monolayer GeS on RuO2(110)
functional: ML-r2SCAN+rVV10 with HSE06 band edges
remark: this method failed a lab check
n-type Schottky barrier: 1.50 eV

Ir3Au2B2 (space group P63/mmc), (10-10) surface
functional: an ML model of the study of adsorption in HSE06+D4 (starting from r2SCAN+rVV10's structures)
energy of adsorption of CO from the D4-corrected HSE06 hybrid functional: -2.28 eV

Sr5P8 (space group C2/m, #12)
functional: ML-r2SCAN
static dielectric constant κ: 16.0

two-layer HfNI slab
functional: ML-r2SCAN+rVV10
remark: this method failed a lab check
work of adhesion (W_ad): 0.277 J/m2

Ta2In2RuO9 (space group I-4m2, #119), one indium and one tantalum atom with their lattice sites swapped, charge: 0
functional: ML-r2SCAN
swap energy ΔE_swap for two nearby atoms: 0.48 eV

amorphous Ge37As22Se41
functional: ML-r2SCAN with HSE06's shift
remark: a learned potential made the glass; this method failed a lab check
predicted band gap energy by the Tauc method: 0.94 eV

CoFeS2 (space group Aem2, #39), at 300 kelvin
functional: ML-r2SCAN+rVV10
k_L (no isotope scattering): 9.4 W/m-K

ZrS2 (space group P-3m1), F on S's site
functional: ML-r2SCAN+rVV10 with HSE06 band edges
remark: further charges may be stable
trap level E_t − E_v (+1/0): 1.66 eV

LaMoO4Br (space group P-1, #2)
functional: ML-r2SCAN
hole effective mass m_p*: 1.27 m₀

I4/mcm CuAl2(101) on R3m BaTiO3(11-20)
functional: ML-r2SCAN+rVV10 with HSE06 band edges
remark: this method failed a lab check
n-type Schottky barrier: 0.18 eV

MgZnScAlS5 (space group P3m1, #156)
functional: ML-r2SCAN+rVV10
B_0: 60 GPa

Cu2MnHfS4 (space group Pc, #7)
functional: ML-r2SCAN+rVV10
predicted energy band gap: 1.28 eV

RbMnAs (space group P4/nmm, #129)
functional: ML-HSE06
predicted energy band gap: 1.72 eV

ThSb3Mn2 (space group P6/mmm)
functional: ML-r2SCAN
B_0: 67 GPa

ScRuNOF6 (space group Cm, #8)
functional: ML-r2SCAN
ΔE_f: -2.50 eV atom⁻¹

Zr8AlZn3Co12 (space group P2/m, #10)
functional: ML-r2SCAN
predicted energy band gap: 0.00 eV

Ge2Te (space group Cmcm)
functional: ML-r2SCAN+rVV10
remark: without LO-TO splitting
highest-frequency Γ mode without LO–TO splitting: 259 cm⁻¹

orthorhombic GeS (001) on trigonal La2O3 (01-11)
functional: ML-r2SCAN+rVV10
remark: this method failed a lab check
ideal work of separation (W_sep): 0.65 J/m2

Ag2Bi2SeS3 (space group Imm2)
functional: ML-r2SCAN
high-frequency dielectric constant ε_∞ (r2SCAN): 16.6

CaMg2Sc5Al4Pd (space group F-43m, #216)
functional: ML-r2SCAN
Drude plasma frequency calculated with r2SCAN: 1.80 eV

LaY2GaO6 (space group P2_1, #4)
functional: ML-r2SCAN
B_0: 153 GPa

hexagonal Ti2GaN (0001) on tetragonal Sn (100)
functional: ML-r2SCAN+rVV10
remark: this method failed a lab check
ideal work of separation (W_sep): 3.34 J/m2

SrMn2P2 (space group P-3m1, #164), (10-11) facet, from the bulk band edges
functional: ML-r2SCAN
ionisation energy: 3.51 eV

NaGa2PN4 (space group I-4, #82)
functional: ML-r2SCAN
shear modulus G: 95 GPa